Surrogate-model predictions

formula & method & remark & result \\
\hline
trinickel phosphide (100) [I-4] on LiC(101) [Immm] & ML-predicted r2SCAN+rVV10 & this method failed a lab check: work of separation & work of separation (WoS) 1.2 J/m² \\
HoTl(110) [Pm-3m] on aluminum niobate (110) [C2/m] & ML-predicted r2SCAN+rVV10 & this method failed a lab check: work of separation & work of separation (WoS) 1.9 J/m² \\
dysprosium oxytelluride (101) [I4/mmm] on RbPrSe$_{2}$(0001) [R-3m] & ML-predicted r2SCAN+rVV10 & - & work of separation (WoS) 0.4 J/m² \\
indium phosphide (110) [F-43m] on thallium bismuth sulfide (10-14) [R-3m] & ML-predicted r2SCAN+rVV10 & - & work of separation (WoS) 0.8 J/m² \\
lanthanum oxide (01-11) [P-3m1] on bismuth oxytelluride (101) [I4/mmm] & ML-predicted r2SCAN+rVV10 & - & work of separation (WoS) 0.8 J/m² \\
niobium digermanide (0001) [P6$_{2}$22] on XeF$_{3}$(10-1) [P2$_{1}$/c] & ML-predicted r2SCAN+rVV10 & this method failed a lab check: work of separation & work of separation (WoS) 3.6 J/m² \\
P63mc MoN(11-20) on Pnnm Pd2B(101) & ML-predicted r2SCAN+rVV10 & - & work of separation (WoS) 3.5 J/m² \\
zirconium(0001) in contact with rock salt-structured zirconium carbide (110) & ML-predicted r2SCAN+rVV10 & this method has passed no lab check, and failed one on pairs that react & interfacial cleavage energy 4.5 J/m² \\
magnesium silicon arsenide (101) [I-42d] on SnF$_{3}$(100) [Fm-3m] & ML-predicted r2SCAN+rVV10 & - & work of separation (WoS) 0.9 J/m² \\
aluminum(100) [Fm-3m] on AuSn(10-10) [P6$_{3}$/mmc] & ML-predicted r2SCAN+rVV10 & - & work of separation (WoS) 1.4 J/m² \\
LaMg(111) [Pm-3m] on platinum(111) [Fm-3m] & ML-predicted r2SCAN+rVV10 & - & work of separation (WoS) 4.2 J/m² \\
Im-3m W(110) on Pnma Ni2Si(101) & ML-predicted r2SCAN+rVV10 & - & work of separation (WoS) 4.9 J/m² \\
MnGa(001) [P4/mmm] on zirconium monosulfide (001) [P4/nmm] & ML-predicted r2SCAN+rVV10 & - & work of separation (WoS) 1.8 J/m² \\
YPt$_{3}$(110) [Pm-3m] on gold(100) [Fm-3m] & ML-predicted r2SCAN+rVV10 & - & work of separation (WoS) 3.3 J/m² \\
germanium(100) [Fd-3m] on tetraindium triselenide (100) [Pnnm] & ML-predicted r2SCAN+rVV10 & - & work of separation (WoS) 1.3 J/m² \\
BaMg$_{2}$As$_{2}$(0001) [P-3m1] on cadmium telluride (111)A [F-43m] & ML-predicted r2SCAN+rVV10 & - & work of separation (WoS) 0.8 J/m² \\
SRO(100) [Pnma] on gallium arsenide (110) [F-43m] & ML-predicted r2SCAN+rVV10 & this method failed a lab check: work of separation & work of separation (WoS) 1.6 J/m² \\
platinum(001) in contact with B-type pentoxide-structured tantalum pentoxide (111) & ML-predicted r2SCAN+rVV10 & this method failed a lab check: a work of adhesion's change between two substrates & interfacial cleavage energy 1 J/m² \\
Cu$_{3}$Au(111) [Pm-3m] on chromium aluminum carbide (0001) [P6$_{3}$/mmc] & ML-predicted r2SCAN+rVV10 & - & work of separation (WoS) 3.8 J/m² \\
tin(100) [I4$_{1}$/amd] on Nb$_{3}$S$_{4}$(10-10) [P6$_{3}$/m] & ML-predicted r2SCAN+rVV10 & - & work of separation (WoS) 1.5 J/m² \\
RbErO$_{2}$(0001) [R-3m] on indium arsenide (111)A [F-43m] & ML-predicted r2SCAN+rVV10 & - & work of separation (WoS) 0.3 J/m² \\
copper cadmium germanium selenide (001) [I-42m] on potassium magnesium fluoride (110) [Pm-3m] & ML-predicted r2SCAN+rVV10 & - & work of separation (WoS) 0.3 J/m² \\
Fd-3m LiGa(111) on Cmcm SrSn(010) & ML-predicted r2SCAN+rVV10 & - & work of separation (WoS) 0.8 J/m² \\
Pm-3m HfRu(110) on Pnma Ni2Si(101) & ML-predicted r2SCAN+rVV10 & - & work of separation (WoS) 4.2 J/m² \\